A fitted model's guesses for real and hypothetical materials (not first-principles results)

[ML-r2SCAN+rVV10] amorphous In54Mg36Ge10 oxide (remark: a learned potential made the glass): elastic modulus = 111 GPa
[ML-DFT (r2SCAN)] GaIn2P3 (Cmc21), (110) surface: ionization energy = 5.51 eV